hexagonal Sc3AuGeTe7 (P6_3, no. 173), Ge antisite on the Sc site, optimal growth conditions for forming the defect / ML-r2SCAN with HSE06 band edges (remark: further charges may be stable) / formation energy in the 0 charge state with the Fermi level at the valence band maximum: 0.8 eV
orthorhombic SnO2 (Pbcn, no. 60), F at the O position, optimal growth conditions for forming the defect / ML-r2SCAN with HSE06 band edges (remark: further charges may be stable) / formation energy in the 0 charge state with the Fermi level at the valence band maximum: 0.3 eV
monoclinic YNbO4 (C2/c, no. 15), W at the Nb position, optimal growth conditions for forming the defect / ML-r2SCAN with HSE06 band edges (remark: further charges may be stable) / formation energy in the 0 charge state with the Fermi level at the valence band maximum: 0.1 eV
monoclinic CaIn2O4 (P2, no. 3), H at an interstitial site, optimal growth conditions for forming the defect / ML-r2SCAN with HSE06 band edges (remark: further charges may be stable) / formation energy in the 0 charge state with the Fermi level at the valence band maximum: 1.4 eV
hexagonal WMoSe2S2 (P-6m2, no. 187), O at the S position, optimal growth conditions for forming the defect / ML-r2SCAN+rVV10 with HSE06 band edges (remark: further charges may be stable) / formation energy in the 0 charge state with the Fermi level at the valence band maximum: 0.8 eV
K2ZrSi3O9 (P63/m), Sn on Zr's site, in the growth that favours it most / ML-r2SCAN with HSE06 band edges (remark: further charges may be stable) / formation energy in the 0 charge state with the Fermi level at the valence band maximum: -0.1 eV
tetragonal SrLa2Al2O7 (I4/mmm, no. 139), Zn at the La position, optimal growth conditions for forming the defect / ML-r2SCAN with HSE06 band edges (remark: further charges may be stable) / formation energy in the 0 charge state with the Fermi level at the valence band maximum: 3.0 eV
monoclinic Na2SrPuO4 (P2/m, no. 10), vanadium at the Na position, optimal growth conditions for forming the defect / ML-r2SCAN with HSE06 band edges (remark: further charges may be stable) / formation energy in the 0 charge state with the Fermi level at the valence band maximum: 2.7 eV
monoclinic Cu2CdSnSe3S (Cm, no. 8), Rh at the Cd position, optimal growth conditions for forming the defect / ML-r2SCAN with HSE06 band edges (remark: further charges may be stable) / formation energy in the 0 charge state with the Fermi level at the valence band maximum: 1.4 eV
CdSnAsP (I212121), B on Sn's site, in the growth that favours it most / ML-r2SCAN+rVV10 with HSE06 band edges (remark: further charges may be stable) / formation energy in the 0 charge state with the Fermi level at the valence band maximum: 2.4 eV
monoclinic Ba2Cu2PuS5 (C2/m, no. 12), Y at the Ba position, optimal growth conditions for forming the defect / ML-r2SCAN+rVV10 with HSE06 band edges (remark: further charges may be stable) / formation energy in the 0 charge state with the Fermi level at the valence band maximum: 1.2 eV
monoclinic ZrCr2O8 (C2/m, no. 12), O self-interstitial, optimal growth conditions for forming the defect / ML-r2SCAN+rVV10 with HSE06 band edges (remark: further charges may be stable) / formation energy in the 0 charge state with the Fermi level at the valence band maximum: 2.5 eV